Output of a DFT surrogate for real and hypothetical materials (not simulated directly)

We ran ML-r2SCAN+rVV10 on BaBi2TeSe3 in P-1 and found that its lattice contribution to the thermal conductivity at room temperature (directional average, single isotope per element, r2SCAN + BTE) is 0.72 W/mK. When a (01-12) slab of Fe2O3 (ferric oxide) in R-3c is calculated with ML-r2SCAN meta-GGA, the energy of adsorption of OH (r²SCAN meta-GGA) is 0.97 eV. We ran ML-r2SCAN with HSE06's shift on a-Si0.63Ca0.21Al0.16O1.14N0.38 (remark: a learned potential made the glass; this method failed a lab check) and found that its predicted E_g (Tauc) is 5.59 eV. We ran ML-r2SCAN meta-GGA on Li7HPt4O8 in Fmm2 (for T = 300 K) and found that its lattice thermal conductivity without isotope scattering is 8.3 W/mK. When Ca6TaCoNi2O14 in P2_1 is calculated with ML-GW (G₀W₀@r2SCAN), the predicted band gap is 1.37 eV. When W substituting for Ta (WTa) in RaSr7Ta32O88 in P312 (growth conditions giving the lowest defect formation energy) is calculated with ML-r2SCAN with HSE06 band edges (remark: further charges may be stable), the defect formation energy E^f for a mid-gap Fermi level is -0.28 eV. We ran ML-r2SCAN meta-GGA on SrLaAlTiO6 in I-4 and found that its m_h* is 2.02 m₀. We ran ML-r2SCAN+rVV10 on CsRbBeCl4 in P21/m and found that its predicted band gap is 6.22 eV.